These calculated values have been blurred a little, so none is exact.

In approximate r²SCAN (VASP, relaxed), the change in electron Schottky barrier height associated with a substitutional sulfur impurity at the amorphous-Ti0.50Si0.50-on-Si contact (sample 11, atomic plane 2, Si site 1, first shell of 1 Ti and 4 Si) is -0.17 eV.
If you need the change in electron Schottky barrier height for In substituting for Si in plane 3 (site 4, 4 Si neighbors) at the a-Ni0.50Si0.50/Si interface, sample 3, approximate r²SCAN (VASP, relaxed, spin orbit: False) gives 0.25 eV.
For Se for Si in plane 5 (site 8, with 4 Si as neighbours) at a contact of amorphous Ti0.50Si0.50 on Si, wide sample 1, approximate HSE06 (VASP, unrelaxed) gives the change in electron Schottky barrier height as -0.51 eV.
In this work, the change in electron Schottky barrier height for interstitial Ga in the amorphous film of an a-Ti0.50Si0.50/Si contact (site 1, 2 Ti and 6 Si neighbors, wide sample 3) at the approximate HSE06 + SOC level is about 0.1 eV.
Note on a substitutional indium impurity at the amorphous-Ti0.50Si0.50-on-Si contact (sample 2, atomic plane 3, Si site 4, first shell of 1 Ti and 4 Si): change in electron Schottky barrier height with approximate r²SCAN (VASP, relaxed) is about 0.30 eV.
